# Properties predicted by machine learning for materials that may not exist

At the ML-r2SCAN+rVV10 level, C9H12N6O5 (P-1, #2) shows a mean κ_lat at 300 K with no phonon–isotope scattering (r2SCAN phonon BTE) of 1.60 W/(m K).
At the ML-r2SCAN+rVV10 level, CdMnGa4S8 (P-4) (remark: without LO-TO splitting) shows a highest phonon wavenumber at q = 0 (without LO–TO splitting) of 378 cm⁻¹.
At the ML-r2SCAN+rVV10 level, rhombohedral SmSI(0001) grown on tetragonal Mo5Ge3(110) (remark: this method failed a lab check) shows a W_sep of 0.48 J m⁻².
At the ML-r2SCAN+rVV10 level, bilayer Sn2BiS2 (remark: this method failed a lab check) shows a work of separation W_sep of 0.408 J m⁻².
At the ML-r2SCAN+rVV10 level, hexagonal MoTe2(0001) grown on tetragonal ZrAl3(001) (remark: this method failed a lab check) shows a W_sep of 0.88 J m⁻².
At the ML-HSE06 on a learned potential's paths level, Y vacancy diffusion in TlNb2Y9Na4O22 (C2221, #20) (ion charge: 3, path: the easiest) shows a migration energy barrier of 2.26 eV.
According to ML-r2SCAN+rVV10, amorphous Ga32.4Al7.6O60 (remark: a learned potential made the glass) has a modulus of elasticity of 124 GPa.
According to ML-r²SCAN, the interface between Ru3Hf and a-ZrO2 (remark: a learned potential made the glass) has a work of separation with slabs frozen at the interface geometry of 3.05 J m⁻².